Estimated by a model fitted to DFT

- diamond cubic Si [Fd-3m], Au on Si's site next to interstitial Be: ML-predicted HSE06 binding energy of the complex for Au_Si× + Be_i• → (Au_Si–Be_i)• (isolated defects minus complex) 1.35 eV